amorphous (MgO)0.889(B2O3)0.111 by ML-r2SCAN+rVV10 (remark: a learned potential made the glass) → mass density ρ_m 2.8 g/cc
Na2HgCd2Te4 in C2/c, No. 15, (111) surface plane by ML-DFT-r2SCAN → surface energy σ 0.2 J/m²
MgHg7O8 in P1, No. 1, Cl replacing O by ML-DFT-HSE06 (remark: further charges may be stable) → (+1/0) level relative to the valence band maximum 1.8 eV
Sr9Sn3N2 in P-3m1, No. 164 by ML-DFT-r2SCAN → ħω_p 1.8 eV
Sr3CuZrO6 in C2/c, No. 15 by ML-DFT-HSE06 → ε_∞ 3.8
NaGd(NH2)4 in C2/c, No. 15 by ML-DFT-HSE06 → predicted VBM–CBM gap 4.2 eV
SrxCa1−xSnO3 (x = 0.5)/NaTaxSb1−xO3 (x = 0.5) heterostructure (substrate: BaHf0.75Ti0.25O3(001)) by an ML model of a dielectric-dependent hybrid + spin-orbit coupling (remark: this method failed a lab check) → ΔE_c (second layer relative to the first layer) 0.4 eV
MgNb2O6 in Pnma by ML-DFT-r2SCAN (remark: without LO-TO splitting) → top zone-centre optical mode 910 cm^-1
Ti2Pd2Au in Cmcm, No. 63, (010) surface plane by ML-DFT-r2SCAN → workfunction 4.4 eV
body-centered cubic Ta, single tungsten impurity atom by ML-DFT-r2SCAN → enthalpy of solution from the pure element -0.2 eV
K2Pd3S4 in Fmmm, No. 69, evaluated at temperature T = 300 K by ML-r2SCAN+rVV10 → κ_L (isotopically pure) 1.9 W/mK
Sr9C28O6 in P312, No. 149, Sr/C site exchange, charge: 0 by ML-DFT-r2SCAN → close anti-site pair energy 6.9 eV
Cu2Al2Te3S in C2, Mg on Al's site, in the growth that favours it most by ML-r2SCAN+rVV10 with HSE06 band edges (remark: further charges may be stable) → defect formation energy with E_F halfway between the VBM and CBM 0.3 eV
P4/mbm Hf3Si2(110)/Cmc21 potassium trisulfide (110) interface by ML-r2SCAN+rVV10 (remark: this method failed a lab check) → ideal work of separation (W_sep) 3.1 J/m²
NaTa2Mn2B6N3 in P2/m, No. 10, (001) surface plane by ML-RPBE → ΔE_H (RPBE) 0.0 eV
calcium stannate/sodium antimonate heterostructure (substrate: GdScO3(001)) by an ML model of a dielectric-dependent hybrid + spin-orbit coupling (remark: this method failed a lab check) → ΔE_c (second layer relative to the first layer) -1.9 eV
P-3m1 calcium iodide (0001) on Fm-3m lead sulfide (111) by ML-r2SCAN+rVV10 with HSE06 band edges → ΔE_v (film relative to the substrate) -3.0 eV
Ag2CdGeTe2Se2 in Fmm2, No. 42, vanadium replacing Ge by ML-r2SCAN+rVV10 with HSE06 band edges (remark: further charges may be stable) → (+1/0) level relative to the valence band maximum 0.1 eV
ZnIn2Se2S2 in C2, No. 5 by ML-r2SCAN+rVV10 → hole effective mass 0.6 m₀
amorphous Fe50Zr36B14 (at.%) by ML-DFT-r2SCAN (remark: a learned potential made the glass) → mass density ρ_m 6.9 g/cc
Sr2Zr5Sn3F30 in P21/c, No. 14 by ML-DFT-r2SCAN → electron effective mass 15 m₀
Ag2CdSnSe4 in Pc, No. 7 by ML-DFT-r2SCAN → average linear thermal expansion coefficient at 300 K 5 ×10⁻⁶ K⁻¹
KZn4(IO4)3 in R3c, No. 161, evaluated at temperature T = 300 K by ML-DFT-r2SCAN → κ_L (isotopically pure) 1.3 W/mK
Ca2GeSi in Amm2 by ML-DFT-r2SCAN → modulus of rigidity 41 GPa
Se32H36N2O4S2 in P-1, No. 2 by ML-r2SCAN+rVV10 → hole effective mass 5 m₀
amorphous Zn78Ga16Nb6 oxide by ML-DFT-r2SCAN (remark: a learned potential made the glass) → ε_s 14
CoSb in P42/mnm, No. 136, (210) surface plane by ML-DFT-r2SCAN → workfunction 4.6 eV
MgCdS2 in R3m, No. 160 by ML-DFT-r2SCAN → static dielectric constant κ 8
Hg30Be8SnTcSe40 in P1, at 300 K by ML-DFT-r2SCAN → κ_L (isotopically pure) 0.4 W/mK
K2BiIO6 in Fm-3m, No. 225 by ML-DFT-r2SCAN → modulus of rigidity 65 GPa
Fm-3m Ag(111) on Fm-3m Li2S(110) by ML-r2SCAN+rVV10 with HSE06 band edges (remark: this method failed a lab check) → n-SBH 1.8 eV
TlSnCl3 in R-3, No. 148 by ML-r2SCAN+rVV10 → hole effective mass 2.1 m₀